Properties predicted by machine learning for possibly hypothetical materials (not first-principles results)

- KUSi₂O₇ in P4/mbm: ML-r2SCAN+U and HSE06 electronic permittivity 2.9
- TiMnO₃-II: ML-HSE06, on the structure from r2SCAN+U electronic permittivity 5.4
- Zn2AlAsO6 in C2/c: ML-r2SCAN0 electronic permittivity 3.3
- Mg₇Si₂Sb₂ in Cmm2: ML-r2SCAN electronic permittivity by r2SCAN 13
- Y₂CdF₈ in P2₁/c: ML-r2SCAN+U and HSE06 electronic permittivity 2.3
- Rb₂PdCl₄ in P4/mmm: ML-HSE06 electronic permittivity 2.6
- Zn₄InAsSe₄ in P1: ML-HSE06 electronic permittivity 6.8
- Zn₄Cd₂S₃O₃ in Cc: ML-r2SCAN electronic permittivity by r2SCAN 5.4
- ScNbO4 in P63: ML-r2SCAN electronic permittivity by r2SCAN 4.9
- Hf2B2XeF17 in P21/c: ML-r2SCAN electronic permittivity by r2SCAN 2.1
- Ba₂CaGeSe₄ in P2/m: ML-r2SCAN and r2SCAN+rVV10 electronic permittivity 6.6
- Ag5(PO4)Se in P4/nmm: ML-HSE06 electronic permittivity 5.5
- Sr₂Hf₄O₉F₂ in C2/m: ML-HSE06 electronic permittivity 3.3
- PtScF₆ in P-1: ML-r2SCAN and HSE06 electronic permittivity 2.6
- K4SCl2 in I41/amd: ML-r2SCAN electronic permittivity by r2SCAN 2.5
- Y2ZrO5 in P3: ML-HSE06 electronic permittivity 3.9